Machine-learning estimates, not calculations

Calculations on interstitially diffusing Fe carrying total charge +1 in diamond with ML-estimated r2SCAN yield a rate-limiting migration barrier of 1.04 eV.